Calculated results with some random noise added

{"formula": "4H-carborundum", "sg": "P6_3mc", "case": "pair made of a S dopant on a C site and a vanadium dopant on a Si site", "xc": "approximate HSE06", "E_bind (> 0 is attractive) for S_C^• + vanadium_Si′ -> (S_C-vanadium_Si)^× [eV]": 1.54}
{"formula": "zinc blende SiGe", "case": "Sn–O complex (Sn_Ge–O_i), ordered alloy", "xc": "approximate HSE06", "remark": "Sn_Ge–O_i(0) can rearrange into a lower defect; Sn_Ge(0) can rearrange into a lower defect", "E_bind (> 0 is attractive) for neutral defects [eV]": 0.01}
{"formula": "monoclinic hafnium(IV) oxide", "sg": "P2_1/c", "case": "Mg–F complex (Mg_Hf–F_i)", "xc": "approximate HSE06", "remark": "Mg_Hf–F_i(-1) can rearrange into a lower defect; Mg_Hf–F_i can rearrange into a lower defect; F_i can rearrange into a lower defect", "E_bind (> 0 is attractive) for Mg_Hf^× + F_i′ -> (Mg_Hf-F_i)′ [eV]": 1.99}
{"formula": "bixbyite diindium trioxide", "sg": "Ia-3", "case": "Zn–vacancy complex (Zn_In–Va_In)", "xc": "approximate HSE06", "remark": "the host may rearrange around Zn_In–v_In(+1); the host may rearrange around v_In(+1)", "E_bind (> 0 is attractive) for Zn_In^× + Va_In^• -> (Zn_In-Va_In)^• [eV]": 1.49}
{"formula": "alpha-Al2O3", "sg": "R-3c", "case": "C on O's site next to Ge on Al's site", "xc": "approximate HSE06", "E_bind (> 0 is attractive) for neutral defects [eV]": 4.05}
{"formula": "B1 magnesium monoxide", "case": "F–Ga complex (F_O–Ga_Mg)", "xc": "approximate HSE06", "E_bind (> 0 is attractive) for F_O^• + Ga_Mg^• -> (F_O-Ga_Mg)^•• [eV]": -0.98}
{"formula": "boron nitride", "sg": "F-43m", "case": "Mg–S complex (Mg_B–S_N)", "xc": "approximate HSE06", "E_bind (> 0 is attractive) for Fermi energy at mid-gap [eV]": -0.08}
{"formula": "alpha-calcium difluoride", "case": "Y–Y complex (Y_Ca–Y_Ca)", "xc": "approximate HSE06", "remark": "the host may rearrange around Y_Ca–Y_Ca(-2); the host may rearrange around Y_Ca(-1)", "E_bind (> 0 is attractive) for Y_Ca′ + Y_Ca′ -> (Y_Ca-Y_Ca)′′ [eV]": 0.95}
{"formula": "zinc blende indium monophosphide", "sg": "F-43m", "case": "Mg–Mg complex (Mg_In–Mg_In)", "xc": "approximate HSE06", "remark": "the host may rearrange around Mg_In–Mg_In(0)", "E_bind (> 0 is attractive) for neutral defects [eV]": 0.15}
{"formula": "low quartz (silicon(IV) oxide)", "case": "As–Zr complex (As_Si–Zr_Si)", "xc": "approximate HSE06", "E_bind (> 0 is attractive) for neutral defects [eV]": 0.62}
{"formula": "baddeleyite (zirconium(IV) oxide)", "case": "Hf–Ta complex (Hf_Zr–Ta_Zr)", "xc": "approximate HSE06", "E_bind (> 0 is attractive) for Hf_Zr^× + Ta_Zr^• -> (Hf_Zr-Ta_Zr)^• [eV]": -0.41}
{"formula": "diamond cubic elemental silicon", "sg": "Fd-3m", "case": "P–S complex (P_Si–S_Si)", "xc": "approximate HSE06", "E_bind (> 0 is attractive) for neutral defects [eV]": 1.18}
{"formula": "hafnium zirconate", "sg": "Pc", "case": "C–H complex (C_O–H_i), ordered alloy", "xc": "approximate HSE06", "remark": "the host may rearrange around C_O(+4)", "E_bind (> 0 is attractive) for C_O^•••• + H_i^• -> (C_O-H_i)^••••• [eV]": -0.11}
{"formula": "indium gallium zinc oxide", "sg": "P2/m", "case": "Si–Zn complex (Si_Ga–Zn_Ga), ordered alloy", "xc": "approximate HSE06", "E_bind (> 0 is attractive) for Fermi energy at mid-gap [eV]": 0.37}
{"formula": "β-gallium sesquioxide", "case": "F–Mg complex (F_O–Mg_Ga)", "xc": "approximate HSE06", "E_bind (> 0 is attractive) for F_O^• + Mg_Ga′ -> (F_O-Mg_Ga)^× [eV]": 0.76}
{"formula": "cubic gallium monophosphide", "case": "Zn–vacancy complex (Zn_Ga–Va_Ga)", "xc": "approximate HSE06", "remark": "Zn_Ga–v_Ga can rearrange into a lower defect; v_Ga can rearrange into a lower defect", "E_bind (> 0 is attractive) for Zn_Ga′ + Va_Ga′′ -> (Zn_Ga-Va_Ga)′′′ [eV]": -0.61}
{"formula": "HfSiO4", "sg": "I41/amd", "case": "vacancy of Hf next to a vacancy of O", "xc": "approximate HSE06", "remark": "the host may rearrange around v_Hf–v_O(+2)", "E_bind (> 0 is attractive) for Va_Hf^× + Va_O^•• -> (Va_Hf-Va_O)^•• [eV]": 1.61}
{"formula": "α-germanium", "case": "Sn–Sn complex (Sn_Ge–Sn_Ge)", "xc": "approximate HSE06", "E_bind (> 0 is attractive) for neutral defects [eV]": -0.1}
{"formula": "zinc blende gallium monoarsenide", "case": "Se–Sn complex (Se_As–Sn_Ga)", "xc": "approximate HSE06", "E_bind (> 0 is attractive) for Fermi energy at mid-gap [eV]": -0.72}
{"formula": "2H-moly disulfide", "sg": "P6_3/mmc", "case": "N–Ta complex (N_S–Ta_Mo)", "xc": "approximate HSE06", "E_bind (> 0 is attractive) for Fermi energy at the conduction band edge [eV]": -0.46}
{"formula": "wurtzite gallium mononitride", "sg": "P6_3mc", "case": "P–F complex (P_N–F_i)", "xc": "approximate HSE06", "remark": "F_i can rearrange into a lower defect", "E_bind (> 0 is attractive) for P_N^× + F_i^• -> (P_N-F_i)^• [eV]": 1.27}
{"formula": "2H-WS2", "sg": "P63/mmc", "case": "N on S's site next to a vacancy of W", "xc": "approximate HSE06", "E_bind (> 0 is attractive) for neutral defects [eV]": 0.16}
{"formula": "α-tin(II) oxide", "sg": "P4/nmm", "case": "Y–H complex (Y_Sn–H_i)", "xc": "approximate HSE06", "E_bind (> 0 is attractive) for Y_Sn^• + H_i^• + 2 e⁻ -> (Y_Sn-H_i)^× [eV]": 1.51}
{"formula": "antiferrodistortive strontium titanium trioxide", "case": "Sc–Sc complex (Sc_Ti–Sc_Ti)", "xc": "approximate HSE06", "remark": "sensitive to the host's soft mode; the perfect host can distort, which the reference lacks", "E_bind (> 0 is attractive) for neutral defects [eV]": 0.62}